Estimates, from a fitted model

# ML-estimated fundamental gap [eV]; ML-estimated energy of formation [eV/atom]; ML-estimated thermal conductivity [W m⁻¹ K⁻¹]; ML-estimated highest phonon frequency [cm⁻¹]
Zn11V6S26, 1.61 -0.88 2.09 470
TaO2Cl, 3.74 -2.67 4.41 880
TbLaI4, 1.26 -1.56 1.87 170
Rb3InP2 [Pbca, no. 61], 1.25 -0.50 1.07 290
InAs0.75P0.25, 0.59 -0.31 12.4 300
La4Ge2.98Si0.02S6O6 [R-3, no. 148], 3.67 -2.37 1.95 700
Ba2.31Ca0.69V2O8 [R-3m, no. 166], 3.59 -3.09 1.86 910
Cs6EuCo3IO8, 1.91 -1.79 1.04 710
Bi0.97Sr0.03FeO3 [R3c, no. 161], 2.24 -1.52 3.69 640
Ca3Hf3SiGeO12, 5.07 -3.39 1.66 920
Li0.95Ag0.05AuSe4, 1.02 -0.32 1.41 310
CHg3Te1.2Se0.8Cl6, 3.11 -0.55 0.365 840
CaCoSeO, 1.76 -1.75 2.99 580
Eu2HoH4I3O14, 3.21 -1.71 1.76 1700
In0.2La0.8As, 0.38 -1.37 1.40 200
CsPbBr0.7Cl2.3, 2.79 -1.61 0.375 160